Estimates, from a fitted model

Properties of I4mm K6PbO5
ML-estimated lattice constant a: 8.4 Angstrom
Properties of P42/mnm KZnFeF6
ML-estimated lattice constant a: 6.4 Angstrom